Compound & Theory & Remark & Ideal work of separation (W$_{sep}$) [J/m²] \\
\hline
ZnO(10−10)–La(111) interface & ML-r2SCAN+rVV10 & this method failed a lab check & 2.34 \\
Ti-terminated Ti$_{5}$Si$_{3}$(10−11)–Ag(111) interface & ML-r2SCAN+rVV10 & this method failed a lab check & 2.43 \\
Cd(0001) on Ti-ended Ti5Si3(10−11) (Mn5Si3 structure) & ML-r2SCAN+rVV10 & this method failed a lab check & 2.18 \\
Re(0001) on LiCl(001) (rock salt structure) & ML-r2SCAN+rVV10 & this method failed a lab check & 0.45 \\
KCl(110)–Ba(110) interface & ML-r2SCAN+rVV10 & this method failed a lab check & 0.33 \\
Sr-terminated SrZrO$_{3}$(010)–Cu$_{3}$Au(111) interface & ML-r2SCAN+rVV10 & this method failed a lab check & 0.94 \\
Ta$_{2}$O$_{5}$(110)–CoAl(110) interface & ML-r2SCAN+rVV10 & this method failed a lab check & 1.21 \\
Ta$_{2}$C(0001)–Cd(0001) interface & ML-r2SCAN+rVV10 & this method failed a lab check & 2.85 \\
Al3Sc(111) on B-ended ReB2(0001) (rhenium diboride structure) & ML-r2SCAN+rVV10 & this method failed a lab check & 2.63 \\
Ta-terminated Ta$_{2}$N(10−11)–Pd(001) interface & ML-r2SCAN+rVV10 & this method failed a lab check & 5.42 \\
LaPO$_{4}$(001)–RuAl(110) interface & ML-r2SCAN+rVV10 & this method failed a lab check & 0.90 \\
Al-terminated Nb$_{2}$AlC(0001)–Sb(0001) interface & ML-r2SCAN+rVV10 & this method failed a lab check & 1.08 \\
Tl(0001) on Al2O3(11−20) (corundum structure) & ML-r2SCAN+rVV10 & this method failed a lab check & 0.48 \\
WSi$_{2}$(110)–Au(001) interface & ML-r2SCAN+rVV10 & this method failed a lab check & 2.69 \\
LiGaO$_{2}$(010)–TiN(001) interface & ML-r2SCAN+rVV10 & this method failed a lab check & 1.43 \\
TiN(001) on YAlO3(100) (orthorhombic perovskite structure) & ML-r2SCAN+rVV10 & this method failed a lab check & 1.34 \\